- Cd8Be5P2O18 (No. 146): ML-r²SCAN bulk modulus B0 133 GPa
- PtSn3Ca9O17 (No. 74), O vacancy hopping, ion charge: -2, path: the easiest: ML-r2SCAN on a learned potential's paths migration energy ΔEm 1.1 eV
- amorphous 91.3SiO2-8.7Al2O3 (mol%): ML-r²SCAN (remark: a learned potential made the glass) formation energy -2.9 eV per atom
- a-Ge22Se18S60: ML-r2SCAN+D3 (remark: a learned potential made the glass) formation energy -0.2 eV per atom
- K2ZnMo2O8 (P-3m1), interstitial K: ML-r2SCAN with HSE06 band edges (remark: further charges may be stable) trap level Et − Ev (+/0) 4.4 eV
- Ba3P3O10Br (No. 19): ML-r²SCAN hole eff. mass 13 m0
- CsK3Sc6O11 (P-1): ML-r2SCAN and HSE06 static dielectric constant ε0 15
- W4InZn2Ta (No. 8): ML-r²SCAN estimated band gap 0.0 eV
- Ca3Pd4MgSr2 (No. 115): ML-r²SCAN ωp 3.4 eV
- InTi on amorphous ZrO2 with 7 O/nm² between them: ML-r²SCAN (remark: a learned potential made the glass) unrelaxed work of adhesion 3.4 J/m2
- Cd4Te3Se (P-43m), Se migration by the interstitial mechanism, path: the easiest: ML-r2SCAN+rVV10 on a learned potential's paths migration energy ΔEm 0.5 eV
- Xe (100) covered by ZnF2 (100): ML-r2SCAN+rVV10 (remark: this method failed a lab check) work of separation W_sep 0.1 J/m2
- Ta (110)–1L-PdS2 interface: ML-r2SCAN+rVV10 rigid work of separation 6.4 J/m2
- YNd12La3 (No. 139): ML-r²SCAN bulk modulus B0 29 GPa
- Ge3O2Se (P-3m1): ML-evGW0 estimated band gap 1.5 eV
- BeCd3S4 (No. 215), Cd monovacancy, at the allowed chemical potentials that minimize its formation energy: ML-r2SCAN with HSE06 band edges (remark: further charges may be stable) E_form (EF at midgap) 1.7 eV
- SnO2 (110) covered by hexagonal BN (0001), fit 2: ML-r2SCAN+rVV10 with HSE06 band edges valence band lineup (BN measured from SnO2) 2.2 eV
- Ag24RhP7Se32 (P1): ML-r2SCAN+rVV10 bulk modulus B0 39 GPa
- NiSb/SiO2: ML-r²SCAN (remark: a learned potential made the glass; this method failed a lab check) effective work function 4.6 eV
- Sn3Gd8O8(10-3) surface (No. 12): ML-r²SCAN vacuum work function 3.0 eV
- AlxGa1−xSb (x = 0.75)/AlAs1−xPx (x = 0.75) interface, pseudomorphic on GaAs(110): ML-HSE06 + spin-orbit coupling (remark: this method failed a lab check) valence band lineup (Al0.75Ga0.25Sb measured from AlAs0.25P0.75) 1.7 eV
- SnSe (010) [Cmcm] covered by YB2 (10-10), fit 2: ML-r2SCAN+rVV10 (remark: this method failed a lab check) work of separation W_sep 1.9 J/m2
- Hf3Sn2 (P4/mbm), (100) surface: ML-r²SCAN vacuum work function 3.9 eV
- Ag4CdMg4K2Sb2S11 (No. 2): ML-GW (G₀W₀@r2SCAN) estimated band gap 3.0 eV